Surrogate-model predictions

TaC(100)/Rb₂TeCl₆(100)
functional: ML-r2SCAN+rVV10
remark: this method failed a lab check: work of separation
work per unit area to separate the interface into two free surfaces: 0.39 J/m²

InBO₃(101̄1)/Ca₃VN₃(100)
functional: ML-r2SCAN+rVV10
work per unit area to separate the interface into two free surfaces: 2.14 J/m²

I4/mmm HfH2(101) on C2/m Ca3V2O8(11-2)
functional: ML-r2SCAN+rVV10
remark: this method failed a lab check: work of separation
work per unit area to separate the interface into two free surfaces: 1.34 J/m²

MgI₂(0001)/Rb₂PtS₂(001)
functional: ML-r2SCAN+rVV10
work per unit area to separate the interface into two free surfaces: 0.25 J/m²

CuGaSe₂(103)/Sr₂Sn(100)
functional: ML-r2SCAN+rVV10
work per unit area to separate the interface into two free surfaces: 1.45 J/m²

Pm-3m MgAu(111) on P6/mmm NbB2(10-11)
functional: ML-r2SCAN+rVV10
work per unit area to separate the interface into two free surfaces: 1.86 J/m²

Ti₃B₄(001)/HfH₂(101)
functional: ML-r2SCAN+rVV10
work per unit area to separate the interface into two free surfaces: 3.02 J/m²

P63/mmc Ti2GaN(0001) on F-43m BN(111)A
functional: ML-r2SCAN+rVV10
remark: this method failed a lab check: work of separation
work per unit area to separate the interface into two free surfaces: 4.96 J/m²